Surrogate-model predictions

Calculations on amorphous Hf59La41 oxynitride with 39% N with ML-r²SCAN+rVV10 (remark: a learned potential made the glass) yield a Young's modulus of 110 GPa.